Estimates for ideal, clean interfaces

interface between Re(0001) and Ti-terminated Ti3SiC2(0001) / ML-r2SCAN+rVV10 (remark: this method has passed no lab check, and failed one on pairs that react) / ideal work of separation: 5.2 J m⁻²
LaCuOSe(100)/AlAs(110) interface / ML-r2SCAN+rVV10 / ideal work of separation: 0.7 J m⁻²
Fm-3m Ag(110) on I4/mmm NbGa3(101) / ML-r2SCAN+rVV10 / ideal work of separation: 2.2 J m⁻²
Fm-3m Cu(111) on Fm-3m NaF(100) / ML-r2SCAN+rVV10 (remark: this method failed a lab check: work of separation) / ideal work of separation: 0.4 J m⁻²
MoSi2(101)/TiGe2(001) interface / ML-r2SCAN+rVV10 / ideal work of separation: 2.9 J m⁻²
P-3m1 Ta2C(0001) on Fm-3m Li2O(111) / ML-r2SCAN+rVV10 (remark: this method failed a lab check: work of separation) / ideal work of separation: 2 J m⁻²
CuBr(110)/ZnGa2O4(100) interface / ML-r2SCAN+rVV10 / ideal work of separation: 1.1 J m⁻²
PtSn(10-10)/Pd7Se2(001) interface / ML-r2SCAN+rVV10 / ideal work of separation: 2.4 J m⁻²
interface between Nb(110) and YAlO3(001) / ML-r2SCAN+rVV10 (remark: this method failed a lab check: a work of adhesion's change between two substrates) / ideal work of separation: 2.1 J m⁻²
I-42m Cu2CdSnTe4(101) on F-43m GaN(110) / ML-r2SCAN+rVV10 / ideal work of separation: 0.8 J m⁻²
P4/nmm TaMoN(001) on P2/c MgWO4(010) / ML-r2SCAN+rVV10 (remark: this method failed a lab check: work of separation) / ideal work of separation: 1 J m⁻²
YGa2(10-11)/Pd7Se2(001) interface / ML-r2SCAN+rVV10 / ideal work of separation: 3 J m⁻²